{"compound": "Sm2Hf3BeGa2O13", "space_group": "Cc", "system": "(22-1) surface", "method": "ML-r2SCAN", "remark": "4f levels left out", "IP [eV]": 6.4}
{"compound": "(110)-oriented Sr₃Nb₂O₈ surface", "space_group": "C2/c", "method": "ML-r2SCAN", "IP [eV]": 4.8}